Learned estimates of DFT results (not calculations)

Task: estimate the ML-r²SCAN+rVV10 result for C7H6CuIN4 [C2].
Answer: estimated band gap 1.6 eV

Task: estimate the ML-r²SCAN+rVV10 with HSE06 band edges result for aluminum phosphide (110) (F-43m)/cadmium selenide (10-10) (P63mc).
Answer: valence offset (film less substrate) 0.0 eV